Predictions of a model fitted to DFT (not first-principles results):

When Gd$_2$MoO$_6$ [P2$_1$2$_1$2$_1$] is calculated with ML-DFT (r2SCAN), the magnetisation is 0.001 T.
When Ca$_3$Mg$_6$As$_2$PN$_3$ [P6$_3$/mmc] (temp. 300 K) is calculated with ML-r2SCAN+rVV10, the isochoric heat capacity is 2.03 MJ/(m³ K).
We ran ML-DFT (r2SCAN) on TaWRh$_2$ [P4/mmm] and found that its interband ε2 (1.25 eV) is 19.3.
We ran ML-DFT (r2SCAN) on SrGe$_2$O$_4$ [P$\bar{1}$] and found that its vibrational free energy (100 K) is 60.6 meV/atom.
We ran ML-r2SCAN+rVV10 on C$_4$H$_{11}$Br$_2$N [Pnma] and found that its distance to the next conduction band is 0.02 eV.
We ran ML-DFT (r2SCAN) on LaAg$_3$In$_2$ [P4/nmm] and found that its colour CIELAB (L*) is 80.3.
We ran ML-r2SCAN shifted to the HSE06 gap + SOC on GdAs$_2$Pb$_3$Cl$_3$O$_6$ [Pmc2$_1$] and found that its birefringence at long wavelengths is 0.044.
We ran ML-DFT (r2SCAN) on Hf$_4$Sc$_8$Zn$_3$Fe$_2$ [P6/mmm] and found that its resistivity times mean free path along best axis is 20.4 ×10⁻¹⁶ Ω m².
We ran ML-DFT (r2SCAN) on Zr$_3$MnNb$_4$Al$_5$W [Amm2] and found that its formation energy with spin-orbit coupling is -0.36 eV/atom.
When K$_3$NbO$_4$ [P$\bar{1}$] is calculated with ML-r2SCAN + SOC, the valence spin splitting coefficient α is 0.0000 eV Å.
When La3Pd2Pt7 [R-3m] is calculated with ML-DFT (r2SCAN), the absorption of a small sphere in water (400 to 700 nm) is 13.7 μm²/μm³.
We ran ML-DFT (r2SCAN) on Y$_3$Pa$_2$SiBO$_{13}$ [Pca2$_1$] and found that its largest longitudinal e is 0.73 C/m².